| formula | symmetry | theory | shear modulus of elasticity [GPa] |
|---|---|---|---|
| orthorhombic Zr3VSn2 | Cmmm | ML-r2SCAN | 49 |
| monoclinic Tl3GaI3Br3F12 | C2/c | ML-r2SCAN | 7 |